Estimated by a model fitted to DFT

ML-predicted r²SCAN+rVV10 predicts that a film of MoS$_2$(0001) (P6$_3$/mmc) on NdRhO$_3$(011) (Pnma) has a work of separation of 0.7 J/m². ML-predicted r²SCAN+rVV10 gives Ba(110) in contact with BeO(11$\bar{2}$0) (remark: this method failed a lab check: a work of adhesion's change between two substrates) a work of separation of 0.5 J/m². ML-predicted r²SCAN+rVV10 gives a film of Bi$_{12}$SiO$_{20}$(110) (I23) on MgTe$_2$(110) (Pa$\bar{3}$) a work of separation of 0.8 J/m². ML-predicted r²SCAN+rVV10 predicts that a film of MnPt(101) (P4/mmm) on FeP$_2$(010) (Pnnm) (remark: this method failed a lab check: work of separation) has a work of separation of 2.8 J/m². ML-predicted r²SCAN+rVV10 gives I4/mmm VNi3(001) on C2/c Cu6Sn5(001) a work of separation of 3.1 J/m². ML-predicted r²SCAN+rVV10 gives Pm-3m NdHg(111) on R-3m Bi(01-12) a work of separation of 1.5 J/m². ML-predicted r²SCAN+rVV10 gives a film of ZrC(100) (Fm$\bar{3}$m) on MoP(0001) (P$\bar{6}$m2) a work of separation of 4 J/m². ML-predicted r²SCAN+rVV10 gives a film of Hf(10$\bar{1}$1) (P6$_3$/mmc) on Ca$_2$SnO$_4$(010) (Pbam) (remark: this method failed a lab check: work of separation) a work of separation of 5.2 J/m².